Approximate values: calculated results with some random noise added.

Property: lowest energy found at a separation of 4.54 Å relative to the nearest-neighbor pair (charge state -1); system: a complex of N-site F and a Ga vacancy defect in hexagonal GaN; approximate r²SCAN value: about 1.9 eV.
Approximate r2SCAN (Ansatz, on VASP's structure) | substitutional P on Si site 1 (1 Ge and 3 Si neighbours) in plane 3 of the a-Ti₀.₅₀(Si,Ge)0.50/Si₀.₅Ge₀.₅ contact (wide sample 10) | ΔSBH for electrons | -0.4 eV
Here the pairing energy (Al_Si× + N_O•• → (Al_Si–N_O)••, > 0 is attractive) for a complex of Si-site Al and O-site N in zircon-type HfSiO₄ (remark: the host may rearrange around Al_Si–N_O(+2)) is given by approximate PBE0 as about 3.35 eV.
Checked the approximate r²SCAN dopant energy at the interface relative to that in bulk In₀.₅Ga₀.₅P for H_i at the In₀.₅Al₀.₅P/In₀.₅Ga₀.₅P(001) heterointerface (1.55×10¹⁴ per cm²) and got about 0.0 eV.
Turning to a film of orthorhombic AlGaN₂(100) [wurtzite (11-20)] on rhombohedral CaPdF₆(011̄2), the approximate r2SCAN+rVV10 with HSE06 band edges valence band lineup (AlGaN₂ measured from CaPdF₆) amounts to 2.29 eV.
The entry for Pd migration by the vacancy mechanism in Cu (Fm-3m, fcc, on Cu's site, paired with a vacancy of Cu) records the approximate r²SCAN Eb(sol–vac) (attraction positive) as about 0.01 eV.
The approximate HSE06 data give the dopant energy at the interface relative to that in bulk In₀.₅Al₀.₅As for the In₀.₅Al₀.₅As/In₀.₅Ga₀.₅As(001) heterostructure with an interfacial As atom replaced by P (1.44×10¹⁴ per cm²) as -0.1 eV.
For a N vacancy defect in wurtzite AlN, the approximate HSE06 ε(2-/1-) − Ev is 5.28 eV.
Within approximate PBE0, the ε(0/1+) − Ev for Hf on Al's site next to Sc on Al's site in wurtzite AlN (P63mc) comes to 4.90 eV.
If approximate r²SCAN is used for F on O's site next to N on O's site in α-Al2O3 (R-3c), the resulting pairing energy (F_O′ + N_O′ → (F_O–N_O)′′, > 0 is attractive) is 0.0 eV.
With exchange and correlation described by approximate HSE06 + spin-orbit coupling, the ΔSBH for electrons for Se substituting for Si in the film (site 2, 5 Ti and 2 Si neighbors) of the amorphous Ti₀.₅₀Si₀.₅₀/Si contact (wide sample 4) is 0.11 eV.
For K-doped Cu at 500 K, the segregation energy at the most favorable site expected from approximate r²SCAN is about -1.90 eV.
According to approximate r²SCAN, the segregation energy at the most favorable site for Rh-doped Ag at 900 K equals 0.08 eV.
Applied to the interface of Al₀.₅Ga₀.₅As grown on (001) GaAs, approximate r²SCAN gives the conduction band lineup (Al₀.₅Ga₀.₅As measured from GaAs) as about 0.36 eV.
If approximate r2SCAN+rVV10 with HSE06 band edges is used for F-43m AlAs(110) on R3m GeTe(11-20), the resulting valence band lineup (AlAs measured from GeTe) is -0.54 eV.
Going by approximate r²SCAN, the Eb(sol–vac) (attraction positive) for migration of the Ni_Cu–Vac_Cu pair in fcc Cu (Fm3̄m, cubic) should be about 0.0 eV.
